A fitted model's guesses for known or invented materials

MgBeH₄ (space group I4₁/a) by ML-r2SCAN => electron effective mass along c 0.8 m_e
CdZn₂BeTe₄ (space group P4̄2m) by ML-r2SCAN+rVV10 => electron effective mass along c 0.22 m_e
Cs₃AgSe₂S₂ (space group Ibam) by ML-r2SCAN+rVV10 => electron effective mass along c 1.2 m_e
TbYS3 (space group Cmcm) by ML-r2SCAN => electron effective mass along c 0.6 m_e
Sr₃Sb₂H₁₂N₈ (space group I4₁/amd) by ML-r2SCAN => electron effective mass along c 0.6 m_e
SrUO₄ (space group Pbcn) by ML-r2SCAN => electron effective mass along c 15 m_e
Rb₂GeB₆As₃ (space group Pc) by ML-r2SCAN+rVV10 => electron effective mass along c 0.8 m_e
Ba₂Al₃BS₈ (space group P1̄) by ML-r2SCAN => electron effective mass along c 1.2 m_e
Cs₆Rb₂ThBr₂O₅ (space group R3m) by ML-r2SCAN+rVV10 => electron effective mass along c 0.5 m_e
K₄S₃O₃ (space group P4̄2m) by ML-r2SCAN+rVV10 => electron effective mass along c 1.7 m_e
Sr2AgIrO6 (space group P-1) by ML-r2SCAN+U => electron effective mass along c 2.6 m_e
Sr₂ScInS₅ (space group Cmc2₁) by ML-r2SCAN+rVV10 => electron effective mass along c 0.8 m_e